A fitted model's guesses for materials that may not exist

[ML-r²SCAN] Mg2Ni2Ag5O12 [P42/mnm]: predicted band gap = 0.00 eV